Estimated by a model fitted to DFT

Within ML-estimated DFT-HSE06, Y on Hf's site next to interstitial vanadium (V, which isn't a vacancy) in monoclinic HfO2 in P21/c (remark: shallow levels aren't counted) is found to have an E(-/2-) - E$_{VBM}$ of 5.16 eV.

Within estimated DFT-HSE06, Re on Ga's site next to Sn on Ga's site in beta-Ga2O3 in C2/m (remark: shallow levels aren't counted) is found to have an E(4+/3+) - E$_{VBM}$ of 1.1 eV.

The vacancy-Mn pair ($\mathrm{V_{Cd}}$–$\mathrm{Mn_{Cd}}$) in Cd1 Te1 was studied in ML-DFT-HSE06 (remark: shallow levels aren't counted), where its E(0/-) - E$_{VBM}$ equals 0.47 eV.

Within surrogate DFT-HSE06, S on Si's site next to interstitial Ni in diamond cubic Si in Fd-3m (remark: shallow levels aren't counted) is found to have an E(2+/+) - E$_{VBM}$ of 0.39 eV.

The Zn-Mg pair ($\mathrm{Zn_{Sc}}$–$\mathrm{Mg_{Sc}}$) in cubic Sc$_2$O$_3$ was studied in surrogate DFT-HSE06 (remark: shallow levels aren't counted), where its E(-/2-) - E$_{VBM}$ equals 1.37 eV.

Within surrogate DFT-HSE06, the N-F pair ($\mathrm{N_{i}}$–$\mathrm{F_{i}}$) in m-ZrO$_2$ (remark: shallow levels aren't counted) is found to have an E(0/2-) - E$_{VBM}$ of 2.91 eV.

The Ta-Sn pair ($\mathrm{Ta_{C}}$–$\mathrm{Sn_{Si}}$) in 4H-SiC in P6$_3$mc was studied in ML-DFT-HSE06 (remark: shallow levels aren't counted), where its E(+/0) - E$_{VBM}$ equals 2.58 eV.

The Cl-Zn pair ($\mathrm{Cl_{i}}$–$\mathrm{Zn_{Si}}$) in N2 O1 Si2 in Cmc2$_1$ was studied in ML-DFT-HSE06 (remark: shallow levels aren't counted), where its E(+/0) - E$_{VBM}$ equals 0.38 eV.

Within surrogate DFT-HSE06, the La-Ca pair ($\mathrm{La_{Ge}}$–$\mathrm{Ca_{Ge}}$) in rutile GeO$_2$ in P4$_2$/mnm (remark: shallow levels aren't counted) is found to have an E(-/2-) - E$_{VBM}$ of 1.73 eV.

The Si-P pair ($\mathrm{Si_{Al}}$–$\mathrm{P_{Al}}$) in theta-Al$_2$O$_3$ was studied in ML-DFT-HSE06 (remark: shallow levels aren't counted), where its E(+/-) - E$_{VBM}$ equals 5.28 eV.

Within estimated DFT-HSE06, the N-vacancy pair ($\mathrm{N_{i}}$–$\mathrm{V_{Ga}}$) in Ga1 N1 (remark: shallow levels aren't counted) is found to have an E(-/2-) - E$_{VBM}$ of 2.63 eV.

Within estimated DFT-HSE06, the Sn-Hf pair ($\mathrm{Sn_{W}}$–$\mathrm{Hf_{W}}$) in tungstenite (WS$_2$) in P6$_3$/mmc (remark: shallow levels aren't counted) is found to have an E(2-/3-) - E$_{VBM}$ of 1.26 eV.

Fe on Al's site next to a vacancy of Al in wurtzite AlN in P63mc was studied in ML-predicted DFT-HSE06 (remark: shallow levels aren't counted), where its E(3-/4-) - E$_{VBM}$ equals 5.04 eV.

The O-Sc pair ($\mathrm{O_{i}}$–$\mathrm{Sc_{Hf}}$) in Hf1 O4 Zr1 in Pc (chemically ordered alloy) was studied in surrogate DFT-HSE06 (remark: shallow levels aren't counted), where its E(-/3-) - E$_{VBM}$ equals 2.46 eV.

Within ML-predicted DFT-HSE06, the N-Li pair ($\mathrm{N_{O}}$–$\mathrm{Li_{Mg}}$) in Mg1 O1 (remark: shallow levels aren't counted) is found to have an E(-/2-) - E$_{VBM}$ of 3.29 eV.

The Pd-Al pair ($\mathrm{Pd_{C}}$–$\mathrm{Al_{C}}$) in diamond (C) was studied in estimated DFT-HSE06 (remark: shallow levels aren't counted), where its E(2-/3-) - E$_{VBM}$ equals 5.05 eV.

Within ML-estimated DFT-HSE06, K on B's site next to a vacancy of N in BN in F-43m (remark: shallow levels aren't counted) is found to have an E(-/2-) - E$_{VBM}$ of 5.6 eV.

The Sn-Se pair ($\mathrm{Sn_{Ga}}$–$\mathrm{Se_{As}}$) in As1 Ga1 was studied in ML-estimated DFT-HSE06 (remark: shallow levels aren't counted), where its E(2+/0) - E$_{VBM}$ equals 1.03 eV.

Within estimated DFT-HSE06, the K-Ge pair ($\mathrm{K_{In}}$–$\mathrm{Ge_{In}}$) in bixbyite In$_2$O$_3$ in Ia$\bar{3}$ (remark: shallow levels aren't counted) is found to have an E(0/-) - E$_{VBM}$ of 0.89 eV.

Within surrogate DFT-HSE06, the Sr-Ge pair ($\mathrm{Sr_{Si}}$–$\mathrm{Ge_{Si}}$) in alpha-quartz SiO$_2$ in P3$_2$21 (remark: shallow levels aren't counted) is found to have an E(-/2-) - E$_{VBM}$ of 3.34 eV.

Within ML-predicted DFT-HSE06, N on O's site next to Na on Al's site in rhombohedral LaAlO3 in R-3c (remark: shallow levels aren't counted) is found to have an E(2+/+) - E$_{VBM}$ of 1.17 eV.

Within surrogate DFT-HSE06, the O-Ni pair ($\mathrm{O_{i}}$–$\mathrm{Ni_{Sn}}$) in cassiterite (SnO$_2$) (remark: shallow levels aren't counted) is found to have an E(2+/+) - E$_{VBM}$ of 0.3 eV.